Values estimated by a neural network for possibly hypothetical materials:

| Crystal | Space group | System | Theory | Remark | (0/+1) level relative to the valence band maximum [eV] |
|---|---|---|---|---|---|
| Li2PtO2 | Immm | N on O's site | ML-HSE06 hybrid DFT | further charges may be stable | 0.16 |
| SrAl2Sb2O7 | R32 | O vacancy defect | ML-HSE06 hybrid DFT | further charges may be stable | 1.71 |
| CaTiO3 | R3c | O vacancy | ML-DD-RSH-CAM | further charges may be stable | 4.91 |
| MnVO4 | I4_1/a | Br incorporated on the O sublattice | ML-r2SCAN with HSE06 band edges | further charges may be stable | 1.55 |
| CaSr2As2 | P-3m1 | Se incorporated on the As sublattice | ML-HSE06 hybrid DFT | further charges may be stable | 1.64 |
| GdIrH6 | R-3m | antisite H on the Ir sublattice | ML-HSE06 hybrid DFT | further charges may be stable | 2.24 |
| Cu3PSe4 | I-42m | Ba incorporated on the Cu sublattice | ML-r2SCAN with HSE06 band edges | further charges may be stable | 0.92 |
| SrCaZnP2 | Cmc2_1 | Cs incorporated on the Sr sublattice | ML-DD-RSH-CAM | further charges may be stable | 0.01 |
| Sr4AgAuO6 | Cmcm | Au interstitial | ML-HSE06 hybrid DFT | further charges may be stable | 2.11 |
| CsGaSb2 | C2/c | Sb vacancy defect | ML-DD-RSH-CAM | further charges may be stable | 0.50 |
| BaSr2AlO4F | I4/mcm | Y incorporated on the Al sublattice | ML-r2SCAN with HSE06 band edges | further charges may be stable | 0.80 |
| C11H15N3O3S | P-1 | antisite H on the N sublattice | ML-HSE06 hybrid DFT | further charges may be stable | 0.43 |